Learned estimates of DFT results for possibly hypothetical materials (not first-principles results):

* Cu(111) on Sc2O3(110) (bixbyite structure): ML-r2SCAN+rVV10 with HSE06 band edges Schottky barrier to the conduction band 2.4 eV
* Ir(111) on LaGaO3(010) (orthorhombic perovskite structure): ML-r2SCAN+rVV10 with HSE06 band edges Schottky barrier to the conduction band 3.0 eV
* platinum(111) deposited on carbon(111) (diamond type): ML-r2SCAN+rVV10 with HSE06 band edges Schottky barrier to the conduction band 3.9 eV
* CuAu(101) deposited on hafnium oxide (100) (polar orthorhombic hafnia type): ML-r2SCAN+rVV10 with HSE06 band edges Schottky barrier to the conduction band 2.0 eV
* magnesium(0001) deposited on scheelite-structured strontium molybdate (112): ML-r2SCAN+rVV10 with HSE06 band edges Schottky barrier to the conduction band 0.5 eV
* indium(101) deposited on scheelite-structured calcium tungstate (001): ML-r2SCAN+rVV10 with HSE06 band edges Schottky barrier to the conduction band 0.9 eV
* Cu3Au(111) on CaWO4(001) (scheelite structure): ML-r2SCAN+rVV10 with HSE06 band edges Schottky barrier to the conduction band 1.3 eV
* Pd(001) on Al2O3(01−12) (corundum structure): ML-r2SCAN+rVV10 with HSE06 band edges Schottky barrier to the conduction band 4.7 eV
* beryllium(0001) deposited on indium oxide (0001) (corundum type): ML-r2SCAN+rVV10 with HSE06 band edges Schottky barrier to the conduction band -0.3 eV
* zinc(0001) deposited on matlockite-structured bismuth oxychloride (001): ML-r2SCAN+rVV10 with HSE06 band edges Schottky barrier to the conduction band 0.0 eV
* rhodium(111) deposited on rock salt-structured sodium chloride (001): ML-r2SCAN+rVV10 with HSE06 band edges Schottky barrier to the conduction band 3.0 eV
* nickel monoaluminide (110) deposited on X1 oxyorthosilicate-structured lanthanum oxyorthosilicate (−101): ML-r2SCAN+rVV10 with HSE06 band edges Schottky barrier to the conduction band 2.6 eV
* zinc(0001) deposited on fluorite-structured strontium fluoride (111): ML-r2SCAN+rVV10 with HSE06 band edges Schottky barrier to the conduction band 3.4 eV
* scandium trialuminide (111) deposited on B-type pentoxide-structured niobium pentoxide (110): ML-r2SCAN+rVV10 with HSE06 band edges Schottky barrier to the conduction band 0.4 eV
* palladium(111) deposited on antifluorite-structured lithium oxide (111): ML-r2SCAN+rVV10 with HSE06 band edges Schottky barrier to the conduction band 5.2 eV
* Ru(0001) on LiYF4(112) (scheelite structure): ML-r2SCAN+rVV10 with HSE06 band edges Schottky barrier to the conduction band 4.2 eV
* bismuth(0001) deposited on Zr-ended orthorhombic perovskite-structured strontium zirconate (010): ML-r2SCAN+rVV10 with HSE06 band edges Schottky barrier to the conduction band 2.6 eV
* ruthenium aluminide (110) deposited on rutile-structured zinc fluoride (110): ML-r2SCAN+rVV10 with HSE06 band edges Schottky barrier to the conduction band 1.5 eV
* antimony(0001) deposited on molybdite-structured molybdenum trioxide (100): ML-r2SCAN+rVV10 with HSE06 band edges Schottky barrier to the conduction band 0.4 eV
* indium(101) deposited on fluorite-structured cadmium fluoride (110): ML-r2SCAN+rVV10 with HSE06 band edges Schottky barrier to the conduction band 0.3 eV
* gold(001) deposited on rock salt-structured potassium chloride (110): ML-r2SCAN+rVV10 with HSE06 band edges Schottky barrier to the conduction band 3.4 eV
* zirconium(0001) deposited on wurtzite-structured beryllium oxide (10−10): ML-r2SCAN+rVV10 with HSE06 band edges Schottky barrier to the conduction band 4.6 eV
* Sb(0001) on ThO2(110) (fluorite structure): ML-r2SCAN+rVV10 with HSE06 band edges Schottky barrier to the conduction band 4.6 eV
* CuZn(110) deposited on silica(001) (α-cristobalite type): ML-r2SCAN+rVV10 with HSE06 band edges Schottky barrier to the conduction band 3.4 eV